* antifluorite Ir2P(110)/α-Nd2S3(101) stack, fit 3: ML-r2SCAN+rVV10 (remark: this method failed a lab check) separation work 1.45 J/m2
* R-3m RbLuS2(0001) on Fm-3m CsF(100): ML-r2SCAN+rVV10 (remark: this method failed a lab check) separation work 0.35 J/m2
* AlB2-type YSi2(10-11)/half-Heusler TaRuSb(100) stack: ML-r2SCAN+rVV10 (remark: this method failed a lab check) separation work 2.45 J/m2
* orthorhombic TiSi(210)/fcc Cu(111) stack, fit 2: ML-r2SCAN+rVV10 (remark: this method failed a lab check) separation work 2.96 J/m2
* trigonal La2O2S(0001)/tetragonal Ga2AsP(100) [zincblende (110)] stack: ML-r2SCAN+rVV10 (remark: this method failed a lab check) separation work 0.93 J/m2
* orthorhombic GeSe(001)/trigonal Sm2O2S(01-11) stack: ML-r2SCAN+rVV10 (remark: this method failed a lab check) separation work 0.52 J/m2
* P63/mmc TaS2(0001) on P41212 MgAs4(100): ML-r2SCAN+rVV10 (remark: this method failed a lab check) separation work 0.52 J/m2
* cubic InP(111)A/cubic AlAs(110) stack: ML-r2SCAN+rVV10 (remark: this method failed a lab check) separation work 1.12 J/m2
* fcc Cu(111)/tetragonal CuGaS2(110) stack: ML-r2SCAN+rVV10 (remark: this method failed a lab check) separation work 1.43 J/m2
* benitoite-type BaTiSi3O9(11-20)/tetragonal Mo2B(101) stack, fit 2: ML-r2SCAN+rVV10 (remark: this method failed a lab check) separation work 1.99 J/m2
* c-BN(110)/trigonal InSiTe3(0001) stack: ML-r2SCAN+rVV10 (remark: this method failed a lab check) separation work 0.28 J/m2
* F-43m ZnSe(110) on Im-3m W(110), fit 2: ML-r2SCAN+rVV10 (remark: this method failed a lab check) separation work 2.23 J/m2